ML estimates for materials that may not exist (not simulated directly):

We ran ML-r2SCAN+rVV10 on Cs2Rb2AuI2F in Pmc21 and found that its me* (DOS) is 0.99 m_0. When LiIn3Cr2O8(OH)6 in R-3m is calculated with ML-r2SCAN, the me* (DOS) is 11.7 m_0. We ran ML-r2SCAN on CsLuW2O8 in P2/c and found that its me* (DOS) is 5.8 m_0. When AcCrO3 in Pnma is calculated with ML-r2SCAN+U, the me* (DOS) is 2.56 m_0. When CsNdS2 in R-3m is calculated with ML-r2SCAN+rVV10, the me* (DOS) is 1.21 m_0. We ran ML-r2SCAN+rVV10 on C12H10Cl2N2Zn in C2/c and found that its me* (DOS) is 6.3 m_0. When Y3ScRhS7 in P63 is calculated with ML-r2SCAN, the me* (DOS) is 4.0 m_0. When BaAcAlO4 in P21/m is calculated with ML-r2SCAN+rVV10, the me* (DOS) is 0.46 m_0. We ran ML-r2SCAN+rVV10 on P4S6 in P21/m and found that its me* (DOS) is 2.45 m_0. When Sr2CrNb2O8 in C2/c is calculated with ML-r2SCAN+U, the me* (DOS) is 5.9 m_0. When Sn10Ge5H17 in C2 is calculated with ML-r2SCAN+rVV10, the me* (DOS) is 1.21 m_0. We ran ML-r2SCAN on Ba5V3O12Cl apatite and found that its me* (DOS) is 14.4 m_0. We ran ML-r2SCAN on RbK(AsO3)2 in C2/c and found that its me* (DOS) is 0.57 m_0. When MnGaFe6Mo4Se6O18 in R-3 is calculated with ML-r2SCAN+U, the me* (DOS) is 6.2 m_0. We ran ML-r2SCAN on BiInCF2 in P3m1 and found that its me* (DOS) is 0.70 m_0. We ran ML-r2SCAN+rVV10 on K6Rb3Na6TaSb6Au2 in P-1 and found that its me* (DOS) is 1.05 m_0. We ran ML-r2SCAN on LiSr2AgO4 in P4/mmm and found that its me* (DOS) is 1.49 m_0. When Ca4MgSe5 in R-3m is calculated with ML-r2SCAN+rVV10, the me* (DOS) is 1.07 m_0. When KAg2SbCl6 in R3 is calculated with ML-r2SCAN+rVV10, the me* (DOS) is 3.1 m_0. When MnAl2CrO8 in Cmmm is calculated with ML-r2SCAN+U, the me* (DOS) is 3.8 m_0. When CsUTaSe6 in Pmmm is calculated with ML-r2SCAN+rVV10, the me* (DOS) is 5.1 m_0. When C14H10N2O4S in P-1 is calculated with ML-r2SCAN, the me* (DOS) is 8.1 m_0. We ran ML-r2SCAN on RbLaMo2O8 in P-1 and found that its me* (DOS) is 9.7 m_0. We ran ML-r2SCAN+U on Li3Mg2CoO6 in C2/m and found that its me* (DOS) is 7.8 m_0.